Estimates, from a fitted model

# ML-estimated mean atomic volume [Å³]
La5Y2Ga16Si4Au14 = 19.6
Ho0.98Dy0.02 = 31
As0.1Bi0.9 = 34
PAs2 = 21
Co29Dy3Ge4Sb10 = 14.4
Li2CuS2O14H12 = 9.0
Fe17La2 = 14.3
Sm26P9Ru8 = 25
NaPt0.8Be0.2BP2O11 = 13.2
K3PrAs2S8 (space group No. 15) = 28
Na2Ho2SbH3O6 = 12.4
EuBiP2O8 = 12.7
FeC8O5 = 16.3
Ga4As3H3O15 = 11.2
ZrVCl6 = 26
K2RbFe3P4ClO14 = 14.4
Re0.85Br0.15 = 16.0
LaPtSi2 (space group No. 63) = 19.3
Ga2FeVO8 = 12.2
Mo5B3 = 11.6
NaAlN2O7 = 11.5
Cs2Cd3As4O14 = 16.0
Ca2FeH6 = 9.7
Yb0.6Tm0.4Si2Pd2 = 16.5
Rb4H4W5Se2O23 = 14.6
CsAlSnTe3 = 38
AuC2 = 14.4
Tl0.95Ag0.05Fe2S3 = 22
SrNiSn = 25
Cs2Ag7Pb2F2 = 24
K6Tl9SbSe6S3 = 31
B3VNi = 8.0